Surrogate-model predictions

tetragonal Nb₅Si₃(100) on top of hexagonal Ru(10-11) by ML-estimated r²SCAN+rVV10 => W_sep 5.28 J m-2
tetragonal ZnSnAs₂(110) on top of monoclinic XeF₄(10-2) by ML-estimated r²SCAN+rVV10 => W_sep 1.78 J m-2
rhombohedral PtCoO₂(01-12) on top of cubic Li(110) by ML-estimated r²SCAN+rVV10 => W_sep 2.62 J m-2
cubic AlSb(111)B on top of cubic ZnTe(111)B by ML-estimated r²SCAN+rVV10 => W_sep 0.69 J m-2